{"compound": "CaLa₇Mg₅Nb₃O₂₄", "space_group": "P1", "method": "ML-DFT-HSE06", "static dielectric constant": 32.7}
{"compound": "LiNbO₃", "space_group": "R3c", "method": "ML-r2SCANh", "static dielectric constant": 33.2}
{"compound": "NdTaO₄", "space_group": "I4₁/a", "method": "ML-DFT-r2SCAN", "static dielectric constant": 16.6}
{"compound": "LaCu₂ScO₂S₂", "space_group": "P4mm", "method": "ML-DFT-r2SCAN", "static dielectric constant": 28.4}
{"compound": "Ca₂CdTe₃", "space_group": "Pnma", "method": "ML-r2SCAN and r2SCAN+rVV10", "static dielectric constant": 14.9}
{"compound": "Na₃SbO₄", "space_group": "P2/c", "method": "ML-DFT-r2SCAN", "static dielectric constant": 9.2}
{"compound": "Cr₂O₅", "space_group": "P6₃/m", "method": "ML-r2SCAN, with HSE06's ε∞", "static dielectric constant": 6.9}
{"compound": "LaCuGaSnO₆", "space_group": "Pc", "method": "ML-r2SCAN+U and HSE06", "static dielectric constant": 17.5}